Output of a DFT surrogate for real and hypothetical materials.

compound; symmetry; functional; hole effective mass mh* [m₀]
AcYTl2Se4; #10; ML-r2SCAN+rVV10; 0.3
Zr5Sc2O13; #1; ML-DFT-r2SCAN; 4
Cr4GaAgS8; #216; ML-DFT-r2SCAN; 2.9
LiCu11P4O16; #8; ML-DFT-r2SCAN; 8